Task: estimate the ML-r²SCAN+rVV10 result for a Cmc21 Al4CO4(010)/Fm-3m Al(111) junction.
Answer: d_min (film–substrate) 1.85 Å

Q: What does ML-r²SCAN+rVV10 give for Fd-3m LuRh2(111) on Ia-3 Mg3P2(110)?
A: The d_min (film–substrate) is 2.33 Å.

Q: What does ML-r²SCAN+rVV10 give for F-43m AlSb(100) on P63/mmc Hf(0001)?
A: The d_min (film–substrate) is 2.72 Å.

Q: What does ML-r²SCAN+rVV10 give for a R-3c In5Cl9(01-12)/P-3m1 Pd2F(01-11) junction?
A: The d_min (film–substrate) is 2.38 Å.

Task: estimate the ML-r²SCAN+rVV10 result for P-3m1 CaZn2As2(0001) on C2/c Ta2Se5(100).
Answer: d_min (film–substrate) 2.54 Å

Q: What does ML-r²SCAN+rVV10 give for a P-6m2 WC(10-10)/P4/mmm K2PtCl4(001) junction?
A: The d_min (film–substrate) is 3.12 Å.

Task: estimate the ML-r²SCAN+rVV10 result for a Cmcm BaPd(010)/Fd-3m Bi2Sn2O7(110) junction.
Answer: d_min (film–substrate) 2.47 Å

Task: estimate the ML-r²SCAN+rVV10 result for a F-43m NdPdBi(110)/Fm-3m Mg2Sn(110) junction.
Answer: d_min (film–substrate) 2.75 Å

Task: estimate the ML-r²SCAN+rVV10 result for P4bm Ba2TiSi2O8(100) on Cc Cu2SiS3(010).
Answer: d_min (film–substrate) 1.68 Å

Task: estimate the ML-r²SCAN+rVV10 result for a Fm-3m KBr(100)/I4/m Nb5Se4(110) junction.
Answer: d_min (film–substrate) 2.90 Å

Q: What does ML-r²SCAN+rVV10 give for a F-43m ZnS(110)/Pm-3m BaSnO3(100) junction?
A: The d_min (film–substrate) is 2.04 Å.

Task: estimate the ML-r²SCAN+rVV10 result for a Pnma ZrPtGe(101)/Fm-3m MgO(100) junction.
Answer: d_min (film–substrate) 2.19 Å

Q: What does ML-r²SCAN+rVV10 give for a Fd-3m C(110)/Pm-3m KHgF3(100) junction?
A: The d_min (film–substrate) is 1.41 Å.

Q: What does ML-r²SCAN+rVV10 give for Pm-3m YMg(110) on Fd-3m ZnGa2O4(100)?
A: The d_min (film–substrate) is 2.00 Å.

Task: estimate the ML-r²SCAN+rVV10 result for Fm-3m TiN(100) on I41md NbP(103).
Answer: d_min (film–substrate) 2.44 Å

Task: estimate the ML-r²SCAN+rVV10 result for a Fm-3m RaF2(111)/Fm-3m Rh(111) junction.
Answer: d_min (film–substrate) 2.20 Å

Q: What does ML-r²SCAN+rVV10 give for a Cmc21 Gd3GaO6(110)/P63/mmc MoTe2(0001) junction?
A: The d_min (film–substrate) is 3.19 Å.

Task: estimate the ML-r²SCAN+rVV10 result for P63/mmc Cr2AlC(0001) on I41/amd WB(001).
Answer: d_min (film–substrate) 2.05 Å

Q: What does ML-r²SCAN+rVV10 give for a P-3m1 PtSe2(0001)/R-3m Bi2GeTe4(0001) junction?
A: The d_min (film–substrate) is 3.53 Å.

Task: estimate the ML-r²SCAN+rVV10 result for Pbam Ru5Si3(110) on P21/m Ta2Se3(10-1).
Answer: d_min (film–substrate) 2.41 Å

Q: What does ML-r²SCAN+rVV10 give for a P63/mcm Hf5Al3N(10-10)/Fm-3m CoSi2(111) junction?
A: The d_min (film–substrate) is 2.37 Å.

Q: What does ML-r²SCAN+rVV10 give for a Fddd TiSi2(010)/Fm-3m TiC(100) junction?
A: The d_min (film–substrate) is 1.86 Å.

Q: What does ML-r²SCAN+rVV10 give for a P63/mmc ScTe(10-10)/F-43m AlSb(110) junction?
A: The d_min (film–substrate) is 2.77 Å.

Task: estimate the ML-r²SCAN+rVV10 result for a Cmcm ZrSi2(001)/F-43m InSb(100) junction.
Answer: d_min (film–substrate) 2.62 Å

Task: estimate the ML-r²SCAN+rVV10 result for P63/mmc PtSb(10-10) on C2/m NbSb2(001).
Answer: d_min (film–substrate) 2.67 Å

Q: What does ML-r²SCAN+rVV10 give for a P63/mmc CrSb(10-10)/F-43m CdTe(100) junction?
A: The d_min (film–substrate) is 2.74 Å.

Task: estimate the ML-r²SCAN+rVV10 result for a Fm-3m NaF(100)/R-3m RbYS2(10-14) junction.
Answer: d_min (film–substrate) 2.33 Å

Task: estimate the ML-r²SCAN+rVV10 result for a Fm-3m Al(111)/I4/mmm Ba2ZrO4(001) junction.
Answer: d_min (film–substrate) 1.86 Å

Q: What does ML-r²SCAN+rVV10 give for a Fd-3m TiW(100) [bcc (100)]/Pbam Y4C5(010) junction?
A: The d_min (film–substrate) is 1.98 Å.

Task: estimate the ML-r²SCAN+rVV10 result for a Pm-3m Ca3PN(110)/R-3c Al2O3(0001) junction.
Answer: d_min (film–substrate) 1.82 Å

Task: estimate the ML-r²SCAN+rVV10 result for Pm-3m LiTl(100) on F-43m BP(111)B.
Answer: d_min (film–substrate) 2.37 Å

Q: What does ML-r²SCAN+rVV10 give for a P-62m TaN(10-11)/P6/mmm SrPd5(10-10) junction?
A: The d_min (film–substrate) is 2.07 Å.